film of TiRu(110) on LaNbO4(010) by ML-r2SCAN+rVV10 with HSE06 band edges (remark: this method failed a lab check) => Schottky barrier to the conduction band 0.80 eV
Nb3Au/GaAs(001) by ML-r2SCAN with HSE06 band edges (remark: this method failed a lab check) => Schottky barrier to the conduction band 0.61 eV